CsCu5Se3 (P41212)
functional: ML-r2SCAN+rVV10
ε<sub>s</sub>: 15.4

Sr<sub>2</sub>PtHfO<sub>6</sub> (Fm-3m)
functional: ML-r2SCANh
ε<sub>s</sub>: 18.8

Ba<sub>3</sub>CuO<sub>4</sub> (R-3)
functional: ML-r2SCAN+U, with HSE06's ε∞
ε<sub>s</sub>: 18.1

TiTaSbO<sub>6</sub> (Pna2<sub>1</sub>)
functional: ML-r2SCANh
ε<sub>s</sub>: 61.9

Li<sub>2</sub>ZnO<sub>2</sub> (P2<sub>1</sub>/c)
functional: ML-r²SCAN
ε<sub>s</sub>: 9.2

Ge2O(BO3)2 (P-43n)
functional: ML-r²SCAN
ε<sub>s</sub>: 3.90

Ca<sub>3</sub>AlCNCl<sub>2</sub> (P1)
functional: ML-r²SCAN
ε<sub>s</sub>: 12.4

Na<sub>3</sub>AmCl<sub>6</sub> (P-31c)
functional: ML-r2SCAN+U+rVV10 and HSE06
ε<sub>s</sub>: 6.09

Al<sub>3</sub>SbTe<sub>3</sub> (C222<sub>1</sub>)
functional: ML-r2SCAN and r2SCAN+rVV10
ε<sub>s</sub>: 10.3

Rb2Li12H12 (P21/c)
functional: ML-r²SCAN
ε<sub>s</sub>: 9.6

P2O5 (C2/c)
functional: ML-r2SCANh
ε<sub>s</sub>: 8.3

SrV<sub>4</sub>O<sub>10</sub> (P-1)
functional: ML-r2SCAN+U and HSE06
ε<sub>s</sub>: 14.7